# ML estimates for real and hypothetical materials

We ran ML-r2SCAN on the Ba-Au-Zn compound BaAu<sub>3</sub>Zn<sub>4</sub> (Immm) and found that its elastic constant C<sub>13</sub> is 58 GPa. When vanadium manganese silicide (VMn<sub>4</sub>Si) (Fmm2) is calculated with ML-r2SCAN, the elastic constant C<sub>13</sub> is 46 GPa.